Machine-learning estimates, not calculations

Compound & Symmetry & System & Functional & Remark & Result \\
\hline
α-quartz GeO2 & - & B on Ge's site next to C on O's site & ML-estimated HSE06 & - & pair binding energy (B_Ge(-1) + C_O(+1) → B_Ge–C_O(0)) 2.44 eV \\
HfZrO4 & Pc & Cu interstitial as a nearest neighbour of a single N atom replacing O, an ordered alloy & ML-predicted HSE06 & - & binding energy (attraction positive) for N_O(-1) + Cu_i(+2) → N_O–Cu_i(+1) 0.85 eV \\
4H-SiC & - & complex of silicon in place of one carbon atom and zinc at a carbon site & surrogate HSE06 & - & binding energy for Si_C(0) + Zn_C(+1) → Si_C–Zn_C(+1) 0.95 eV \\
ZrSiO4 & I41/amd & nearest-neighbor pair of P substituting for Si and substitutional Hf on the Si sublattice & ML-predicted HSE06 & - & pair binding energy at total charge +1 0.13 eV \\
wurtzite GaN & - & first-neighbour pair formed by the Nb-on-Ga substitution and F on the N sublattice & ML-estimated HSE06 & shallow levels aren't counted & position of the +1/0 level above the VBM 2.61 eV \\
bulk 2H-WS2 & - & single Na atom replacing W as a nearest neighbour of one F atom in an interstitial position & ML-predicted HSE06 & - & neutral-state association energy 0.95 eV \\
theta-Al2O3 & - & arsenic substituting for aluminum next to iron replacing an aluminum atom & ML-HSE06 & - & binding energy (positive if they attract) (As_Al(-1) + Fe_Al(-1) → As_Al–Fe_Al(-2)) -0.17 eV \\
rhombohedral YOF & - & diffusing Au interstitials carrying total charge -1 & surrogate HSE06 & - & activation energy for migration 1.3 eV \\
β-Si3N4 & - & substitutional S on the N sublattice next to a Ta atom occupying a Si site & ML-HSE06 & shallow levels aren't counted & ε(0/-1) − E_V 4.64 eV \\
monoclinic HfO2 & - & Be atom occupying a Hf site next to a La_Hf substitution & surrogate HSE06 & - & binding energy of the complex formed via Be_Hf(0) + La_Hf(0) → Be_Hf–La_Hf(0) 1.95 eV \\
Sc2O3 & - & B on interstitial sites in charge state -1, bixbyite & ML-predicted r2SCAN & - & kinetic barrier to long-range diffusion 1.79 eV \\
CdTe & F-43m & La migration by the vacancy mechanism, zinc-blende, on Cd's site, paired with a vacancy of Cd, charge -1 & ML-estimated r2SCAN & - & kinetic barrier to long-range diffusion 1.46 eV \\